Neural-network predictions for possibly hypothetical materials

ML-r2SCAN+rVV10 run on monolayer BiOCl on TiSe2 finished: work of adhesion W_adh for rigid separation = 0.22 J m-2
ML-HSE06 run on MgSnAs2 [I-42d], Bi-for-Sn substitution (remark: further charges may be stable) finished: charge-state transition level (+/0) referenced to the VBM = 0.92 eV
ML-r²SCAN run on Nb2BiIn(001) [P4/mmm] finished: surface energy per unit area = 0.58 J m-2
ML-HSE06 run on In2TaO5(100) [C2/c], from the bulk band edges finished: IP = 5.80 eV
ML-r²SCAN run on La4N2S3 [C2/m], neutral N vacancy, N-rich finished: formation enthalpy = 3.08 eV
ML-r²SCAN run on FeBe2Al4 [Cmcm] finished: estimated energy gap = 0.00 eV
ML-r²SCAN run on TiGaAl6 [P4/mmm] finished: unscreened plasma frequency = 5.19 eV
an ML model of a learned potential run on a-Te61As23Sb16 finished: density ρ = 5.75 g/cm³
ML-r2SCAN with HSE06 band edges run on CaMgGe2O6 [C2/c], Mg antisite on the Ca site, defect formation energy minimized over growth conditions (remark: further charges may be stable) finished: defect formation energy with E_F halfway between the VBM and CBM = 0.36 eV
an ML model of a dielectric-dependent hybrid+SOC run on K0.5Ag0.5NbO3–KTa0.5Nb0.5O3 heterointerface, coherently strained to (001)-oriented LaGa0.5Sc0.5O3 (remark: this method failed a lab check) finished: band offset CBM(KTa0.5Nb0.5O3) − CBM(K0.5Ag0.5NbO3) = 0.22 eV
ML-r2SCAN with HSE06 band edges run on YNi on InGaAs2(001) (remark: this method failed a lab check) finished: n-type Schottky barrier = -0.35 eV
ML-r2SCAN+rVV10 run on C20H23N3O7(001) [P1] finished: surface energy per unit area = 0.12 J m-2